Crystal; Space group; Case; Functional; Remark; Result
Y2Ni4Ge3Si; P-4m2; -; ML-r²SCAN; -; estimated bandgap energy 0.0 eV
Cs2AgU3S8 (101) surface; Cm; -; ML-r²SCAN; -; r²SCAN adsorption energy of H -0.2 eV
glassy 54.2MgO–41.7HfO2–4.2La2O3 (mol%); -; -; ML-r²SCAN; a learned potential made the glass; static dielectric constant ε_0 16
Sb in Ir at 800 K; -; -; ML-r²SCAN; -; ΔG_seg at grain boundaries -1.0 eV
KNa2BO3; Pmmn; indium replacing sodium (InNa), in the growth that favours it most; ML-r2SCAN with HSE06 band edges; further charges may be stable; defect formation energy at mid-gap 1.3 eV
Ta2V4O9 (10-10) surface; R-3c; from the bulk band edges; ML-r2SCAN+U; -; ionization energy 3.7 eV
amorphous Al46Ta27Mg19Si8 oxide; -; -; ML-r²SCAN; a learned potential made the glass; estimated gap with tail states 4.0 eV
RbPdUSe3; Cmcm; -; ML-r2SCAN+rVV10; -; formation energy -1.3 eV atom⁻¹
AlGa21Ge8; Pnnm; -; ML-r²SCAN; -; bare plasma frequency ω_pl 4.0 eV
Sn2MoO7; P21/c; vacant tin site (VSn); ML-HSE06; further charges may be stable; E(0/-1) - E_VBM 1.7 eV
AlTiNbO6; P42nm; -; ML-r²SCAN; -; average electron effective mass 1.8 mₑ
BaPtLa3; P21/m; -; ML-r²SCAN; -; bare plasma frequency ω_pl 1.8 eV
GdSi contact on β-Ga2O3(-201); -; -; ML-r²SCAN; -; energy per unit interface area -4.1 J m⁻²
Ca3PbB (110) surface; Pm-3m; -; ML-PBEsol; -; E_vac − E_F 2.3 eV
BaSiC; F-43m; -; ML-r²SCAN; -; formation energy 0.0 eV atom⁻¹
LaH2 contact on 4H-SiC(000-1); -; -; ML-r2SCAN with HSE06 band edges; this method failed a lab check; n-SBH 2.2 eV